Properties predicted by machine learning for known or invented materials (not first-principles results).

Crystal & Space group & Theory & Formation energy [eV per atom] \\
\hline
Gd$_2$O$_2$Te & I4/mmm & ML-r2SCAN+U & -3.25 \\
Hf4TlN2 & Cmcm & ML-r²SCAN & -1.09 \\
NiCu$_3$Zn$_2$ & Amm2 & ML-r²SCAN & -0.10 \\
YSc3Zr2 & Cmcm & ML-r²SCAN & 0.07 \\
Mg$_2$Mn$_3$Si$_3$Se$_2$S$_3$ & C2 & ML-r2SCAN+D4 & -0.84 \\
Zr$_3$Rh$_5$S$_2$ & P4/mbm & ML-PBEsol & -0.92 \\
DyTc$_3$Co$_2$ & Cmmm & ML-r²SCAN & 0.00 \\
Ni$_3$CoS$_4$ & P$\bar{4}$3m & ML-r²SCAN & -0.44 \\
K$_2$Ti$_3$SnTe$_2$O$_{14}$ & P2$_1$/c & ML-r²SCAN & -2.26 \\
Ga$_5$Ge$_3$ & P6/mmm & ML-r²SCAN & 0.20 \\
PtGaSi$_2$ & R$\bar{3}$m & ML-r²SCAN & -0.30 \\
Pt3Cu13 & P4/mmm & ML-r²SCAN & -0.09 \\
ordered TaV$_3$Si$_{1.5}$Sn$_{1.5}$W & Ibam & ML-r²SCAN & -0.28 \\
ScMn$_3$Ga$_3$Ge$_3$ & Pm & ML-r²SCAN & -0.24 \\
HoMnPS & P3 & ML-r²SCAN & -1.51 \\
Fe$_3$Re$_9$Ni$_2$Ir$_2$ & Cmmm & ML-r²SCAN & 0.00 \\
TiNiAu & Cm & ML-r²SCAN & -0.45 \\
Ni$_2$O(OH)$_2$ & R$\bar{3}$m & ML-r2SCAN+U & -1.15 \\
Sc6Mn2SiNi2As10 & Immm & ML-r²SCAN & -0.99 \\
Al2Ga3Bi5Te10 & R3m & ML-PBEsol & -0.22 \\
YPt$_2$Mg$_2$ & C2/m & ML-r²SCAN & -0.95 \\
Tl2B4Te9 & P63/mcm & ML-r2SCAN+rVV10 & 0.05 \\
Co$_2$Ni$_3$Sb & P$\bar{3}$m1 & ML-r²SCAN & 0.04 \\
Lu$_2$Zr$_4$Ga$_3$Ni$_2$N$_4$ & Cmmm & ML-r²SCAN & -1.31 \\
NaCaPd$_2$Sb$_2$ & P$\bar{3}$m1 & ML-r²SCAN & -0.75 \\
ordered TiTa$_{1.5}$Nb$_{0.5}$ & P2$_1$/m & ML-r²SCAN & 0.05 \\
Nd3B4Te6AsPt2 & Immm & ML-r2SCAN+rVV10 & -0.75 \\
Nb2Si2GaTe & P4mm & ML-r²SCAN & -0.49 \\
Y$_{20}$Si$_4$Po$_3$Bi$_9$ & P6$_3$/mcm & ML-r²SCAN & -1.00 \\
Cs$_3$(O$_2$)$_2$ & P$\bar{1}$ & ML-r2SCAN+rVV10 & -1.08 \\
FeTi$_8$Te$_6$ & Pmmn & ML-r²SCAN & -0.69 \\
Ca$_{16}$Cr$_{15}$BiO$_{48}$ & P$\bar{1}$ & ML-r2SCAN+U & -2.63 \\